Formula	Functional	Remark	low-frequency dielectric constant
amorphous Mg56B17Co16P11 oxide	ML-DFT (r2SCAN)	a learned potential made the glass	8.6
In0.51Ga0.22Zn0.19Sn0.08O1.45 glass	ML-DFT (r2SCAN)	a learned potential made the glass	14.8
zirconium oxynitride glass (ZrO1.31N0.46)	ML-DFT (r2SCAN)	a learned potential made the glass	27.6
Zn0.39Lu0.31Si0.3O1.45 glass	ML-DFT (r2SCAN)	a learned potential made the glass	10.8
amorphous Hf82Ba18 oxide	ML-DFT (r2SCAN)	a learned potential made the glass	17.3
Si0.54La0.34P0.12O1.89 glass	ML-DFT (r2SCAN)	a learned potential made the glass	10.0
Ta0.46La0.3Y0.18Si0.06O1.99 glass	ML-DFT (r2SCAN)	a learned potential made the glass	19.4
melt-quenched amorphous 42.9B2O3·27.1ZrO2·20MgO·10HfO2	ML-DFT (r2SCAN)	a learned potential made the glass	8.9
amorphous Zr63N37 oxide	ML-DFT (r2SCAN)	a learned potential made the glass	18.7
strontium aluminum oxynitride glass (Sr0.65Al0.35O0.47N0.47)	ML-DFT (r2SCAN)	a learned potential made the glass	14.4
amorphous Lu43Al40Zr17 oxide	ML-DFT (r2SCAN)	a learned potential made the glass	14.0
amorphous Si82Ta18 oxynitride with 59% N	ML-DFT (r2SCAN)	a learned potential made the glass	9.0
melt-quenched amorphous 66B2O3·34P2O5	ML-DFT (r2SCAN)	a learned potential made the glass	4.18
silicon boron oxynitride glass (Si0.54B0.46O1.59N0.12)	ML-DFT (r2SCAN)	a learned potential made the glass	3.77
Se0.8As0.11Sb0.06Ge0.03 glass	ML-DFT (r2SCAN)	a learned potential made the glass	11.0
amorphous Si21Se50S29	ML-DFT (r2SCAN)	a learned potential made the glass	5.57